Estimated by a model fitted to DFT

ML-predicted r2SCAN+rVV10 gives cubic YPd3(111) deposited on orthorhombic CuSe2(010) a work of separation W_sep of 2.01 J/m^2. ML-predicted r2SCAN+rVV10 predicts that Fm-3m Cu(100) on Pm-3m BaSnO3(100) (remark: this method failed a lab check: work of separation) has a work of separation W_sep of 1.85 J/m^2. ML-predicted r2SCAN+rVV10 gives hexagonal ScB2(11-20) deposited on trigonal Ag2F(01-11) a work of separation W_sep of 2.65 J/m^2. ML-predicted r2SCAN+rVV10 gives cubic LaNi2(111) deposited on cubic BaS(100) (remark: this method failed a lab check: work of separation) a work of separation W_sep of 0.96 J/m^2. ML-predicted r2SCAN+rVV10 gives Pnma K2SO4(001) on Pnma NaMgF3(001) a work of separation W_sep of 0.32 J/m^2. ML-predicted r2SCAN+rVV10 gives Na(110)/IrO2(110) (rutile structure) (remark: this method has passed no lab check, and failed one on pairs that react) a work of separation W_sep of 2.2 J/m^2. ML-predicted r2SCAN+rVV10 gives P63/mmc Os(0001) on I4/mmm WSi2(001) a work of separation W_sep of 4.38 J/m^2. ML-predicted r2SCAN+rVV10 predicts that cubic AuZn(111) deposited on cubic V(110) has a work of separation W_sep of 3.49 J/m^2.